1. Pd$_{3}$Zn$_{16}$Al$_{7}$ZrHf$_{7}$ (No. 2), diffusion of interstitial zinc, path: the easiest: ML-r2SCAN on a learned potential's paths migration barrier 0.36 eV
2. ordered Mg$_{0.5}$Zn$_{0.5}$In$_{2}$SnN$_{4}$ (No. 2): ML-r2SCANh (remark: without LO-TO splitting) highest zone-center phonon frequency 674 cm⁻¹
3. InAs(110) with a PtAl$_{2}$ overlayer: ML-DFT-r2SCAN interface energy 0.84 J/m²
4. MoNa$_{2}$S$_{4}$ (100) (No. 227): ML-DFT-r2SCAN ionization potential 6.18 eV
5. Nd4Se3Br6 (C2/c): ML-r2SCAN and r2SCAN+rVV10 electronic permittivity 5.46
6. ordered Rb$_{0.75}$Na$_{0.25}$EuAsSe$_{3}$ (13-3) (No. 9): ML-r2SCAN+rVV10 ionization potential 3.29 eV
7. Hf$_{2}$ScNaS$_{6}$ (No. 162): ML-DFT-r2SCAN bulk modulus 31.5 GPa
8. amorphous As$_{47}$Te$_{36}$S$_{13}$Sn$_{4}$: ML-r2SCAN+rVV10 (remark: a learned potential made the glass) Young's modulus 20.7 GPa
9. Sr$_{2}$BaO$_{3}$ (10-10) (No. 164), from the bulk band edges: ML-DFT-r2SCAN ionization potential 3.93 eV
10. β-Al$_{x}$In$_{1-x}$GaO$_{3}$ (x = 0.75)/β-(Al$_{x}$Ga$_{1-x}$)$_{2}$O$_{3}$ (x = 0.625) heterojunction on a (001) β-Ga$_{2}$O$_{3}$ substrate: an ML model of a dielectric-dependent hybrid + SOC (remark: this method failed a lab check) electron barrier from the first layer into the second 0.65 eV
11. CdSiP$_{2}$ (No. 122), nitrogen dopant on a cadmium site: ML-r2SCAN with HSE06 band edges (remark: further charges may be stable) transition level above valence band (0/-1) 0.84 eV
12. HfEr$_{2}$S$_{5}$ (No. 62), niobium dopant on a hafnium site: ML-DFT-HSE06 (remark: further charges may be stable; 4f levels left out) transition level above valence band (+1/0) 1.21 eV
13. Cr$_{5}$Ta$_{35}$N$_{36}$ (No. 123): ML-DFT-r2SCAN shear modulus 198 GPa
14. NbSbO5 (Cc): ML-r2SCAN+U static dielectric constant 19.3
15. RbNaAg2Br4 (P-3): ML-r2SCAN+rVV10 mean electron effective mass 0.36 electron masses
16. IrTc (101) (No. 51): an ML model of the study of adsorption in HSE06+D4 (starting from r2SCAN's structures) adsorption energy of H by HSE06+D4 -0.92 eV
17. Pm-3m CsPbCl3(110) on Pnma Cs2S(100): ML-r2SCAN+rVV10 with HSE06 band edges valence offset (film less substrate) -0.35 eV
18. TiFe$_{2}$CaO$_{6}$ (No. 146): ML-DFT-HSE06 estimated band gap 3.64 eV
19. PtSe$_{2}$ monolayer/NiSi$_{2}$(111): ML-r2SCAN+rVV10 with HSE06 band edges (remark: this method failed a lab check) electron barrier 0.81 eV
20. RhTl–amorphous Al$_{2}$O$_{3}$ interface: ML-DFT-r2SCAN (remark: a learned potential made the glass) unrelaxed work of separation 0.30 J/m²
21. PbHf$_{x}$Sn$_{1-x}$O$_{3}$ (x = 0.75)/SrZr$_{x}$Hf$_{1-x}$O$_{3}$ (x = 0.75) heterojunction on a (001) LaInO$_{3}$ substrate: an ML model of a dielectric-dependent hybrid + SOC (remark: this method failed a lab check) electron barrier from the first layer into the second 1.42 eV
22. Sc2O(NH)(OH)I (P21): ML-HSE06+D3 estimated band gap 3.80 eV
23. MoSSe monolayer (S side down)/Ir(111): ML-r2SCAN+rVV10 unrelaxed work of separation 1.41 J/m²
24. ZnSiAs$_{2}$(110) grown on AgAuF$_{4}$(100): ML-r2SCAN+rVV10 (remark: this method failed a lab check) work of separation 1.86 J/m²
25. Mo$_{3}$Sc$_{2}$O$_{12}$ (No. 60), bismuth dopant on an oxygen site: ML-r2SCAN with HSE06 band edges (remark: further charges may be stable) transition level above valence band (+1/0) 3.62 eV
26. CoAs$_{2}$ (101) (No. 61): ML-DFT-r2SCAN ionization potential 5.07 eV
27. Bi$_{2}$Cd$_{2}$Sr$_{3}$Sb$_{2}$ (001) (No. 12): ML-r2SCAN+rVV10 surface energy 0.58 J/m²
28. P42/mnm TaO2(100) on Pnnm InS(010), fit 3: ML-r2SCAN+rVV10 with HSE06 band edges (remark: this method failed a lab check) electron barrier 0.58 eV
29. PdPrRbSe$_{3}$ (No. 12): ML-DFT-r2SCAN electronic permittivity 7.20
30. MnHPO$_{3}$ (No. 14): ML-r2SCAN+U bulk modulus 51.6 GPa
31. Ta$_{3}$Te$_{2}$Se$_{4}$ (21-30) (No. 187): ML-r2SCAN+rVV10 work function 5.04 eV
32. amorphous TiO$_{2}$-PbO (molar ratio 63:37): ML-r2SCAN+rVV10 (remark: a learned potential made the glass) Young's modulus 66 GPa